Estimated by a model fitted to DFT

Vanadium in an interstitial position adjacent to F on the O site in ferroelectric orthorhombic hafnia was studied in ML-predicted HSE06 (remark: shallow levels aren't counted), where its transition level below conduction band (-2/-3) equals 0.45 eV.

Within ML-HSE06, substitutional Hf on the Si sublattice next to Sc replacing a Si atom in low quartz (SiO2) (remark: shallow levels aren't counted) is found to have a +1/0 level below the conduction band minimum of 7.15 eV.

The Ge_B-Si_N pair in h-BN in P63/mmc was studied in ML-predicted HSE06 (remark: shallow levels aren't counted), where its depth of the +1/0 level below the CBM equals 3.75 eV.

The nearest-neighbour configuration of the O_i defect and the C_O substitutional defect in monoclinic ZrO2 was studied in ML-predicted HSE06 (remark: shallow levels aren't counted), where its transition level below conduction band (+2/0) equals 1.79 eV.

P substituting for N paired with an extra, interstitial Ni atom in wurtzite AlN was studied in ML-estimated HSE06 (remark: shallow levels aren't counted), where its ε(+1/0) measured down from the conduction band edge equals 2.91 eV.

The 1NN complex of interstitial Mn with the Li_Ti substitutional defect in tetragonal SrTiO3 was studied in ML-predicted HSE06 (remark: shallow levels aren't counted), where its depth of the 0/-1 level below the CBM equals 1.64 eV.

A complex of Sn occupying one Sc site and substitutional La on the Sc site at nearest-neighbour separation in cubic Sc2O3 in Ia-3 was studied in estimated HSE06 (remark: shallow levels aren't counted), where its E_C − ε(+2/+1) equals 5.45 eV.

Within surrogate HSE06, the Br_O-Li_Zn pair in InGaZnO4 in P2/m (an ordered alloy) (remark: shallow levels aren't counted) is found to have a CBM-referenced depth of ε(+1/0) of 2.22 eV.

The first-neighbour pair formed by the Zn_Mg substitutional defect and the N-on-O substitution in MgO in Fm-3m was studied in estimated HSE06 (remark: shallow levels aren't counted), where its transition level below conduction band (+3/+1) equals 5.91 eV.

Ta occupying one Ga site immediately neighbouring Ta at a site normally held by Ga in β-Ga2O3 was studied in ML-estimated HSE06 (remark: shallow levels aren't counted), where its transition level below conduction band (+3/+2) equals 1.45 eV.

Within ML-HSE06, Se at a N site next to an extra, interstitial Ga atom in wurtzite GaN in P63mc (remark: shallow levels aren't counted) is found to have a E_C − ε(+4/+2) of 1.7 eV.